Surrogate-model predictions

With ML-r²SCAN+rVV10, we obtain for ZrPtGe(001) on YNi₂(111) a work of separation of 3.38 J/m².
Calculations on RbSmO₂(101̄1) on Si(111) with ML-r²SCAN+rVV10 yield a work of separation of 0.98 J/m².
With ML-r²SCAN+rVV10, we obtain for Ni₃P(100) on β-MoTe₂(001) a work of separation of 1.24 J/m².
Calculations on Pt(100) on Si(111) with ML-r²SCAN+rVV10 (remark: this method failed a lab check: work of separation) yield a work of separation of 4.36 J/m².
With ML-r²SCAN+rVV10, we obtain for P-6m2 WC(10-10) on P42/mnm ZnF2(110) (remark: this method failed a lab check: work of separation) a work of separation of 0.8 J/m².
Calculations on LaPt₂(100) on WN(101̄2) with ML-r²SCAN+rVV10 yield a work of separation of 4.25 J/m².
Calculations on TmAu(110) on FeSi(110) with ML-r²SCAN+rVV10 (remark: this method failed a lab check: work of separation) yield a work of separation of 2.99 J/m².
With ML-r²SCAN+rVV10, we obtain for Ce(111) on C-ended WC(0001) (tungsten carbide structure) (remark: this method has passed no lab check, and failed one on pairs that react) a work of separation of 6.2 J/m².
With ML-r²SCAN+rVV10, we obtain for LaOS(110) on hexagonal CdSe(101̄0) a work of separation of 0.72 J/m².
With ML-r²SCAN+rVV10, we obtain for Fd-3m MgCu2(111) on I-42d SiO2(101) (remark: this method failed a lab check: work of separation) a work of separation of 2.61 J/m².
With ML-r²SCAN+rVV10, we obtain for Mo₃Si(110) on Zr₂Si(211) a work of separation of 4.17 J/m².
Calculations on CuPd(110)/Ni₂Si(210) with ML-r²SCAN+rVV10 (remark: this method has passed no lab check, and failed one on pairs that react) yield a work of separation of 3.8 J/m².